NiZnGa (space group P4/nmm) by ML-r2SCAN+rVV10 → ε_2 at 0.5 eV excluding the intraband (Drude) term 41.2